Estimated by a model fitted to DFT

At the estimated r2SCAN+rVV10 level, Fm-3m PrH2(111) on Pnma LaYO3(110) (remark: this method failed a lab check: work of separation) shows an interface separation energy of 1.02 J/m².
At the estimated r2SCAN+rVV10 level, a rhombohedral MoS2(0001)/ilmenite-type CaSnO3(10-14) stack shows an interface separation energy of 0.43 J/m².
At the estimated r2SCAN+rVV10 level, Bi(0001) on a rock salt-structured HfC(110) substrate (remark: this method has passed no lab check, and failed one on pairs that react) shows a work of interfacial separation per unit area of 1.79 J/m².
At the estimated r2SCAN+rVV10 level, Pm-3m AuZn(111) on P63/mcm Zr5Si3(10-11) shows an interface separation energy of 3.22 J/m².
At the estimated r2SCAN+rVV10 level, I4/mmm Li2CN2(101) on P42/mnm MgF2(101) shows an interface separation energy of 0.77 J/m².
According to estimated r2SCAN+rVV10, a β-Co(110)/MgB2(10-11) stack has an interface separation energy of 3.24 J/m².
At the estimated r2SCAN+rVV10 level, an Ag(110)/Sr2SnS4(100) stack (remark: this method failed a lab check: work of separation) shows an interface separation energy of 0.74 J/m².
At the estimated r2SCAN+rVV10 level, a FeRh(110)/cubic ZrO2(111) stack (remark: this method failed a lab check: work of separation) shows an interface separation energy of 1.43 J/m².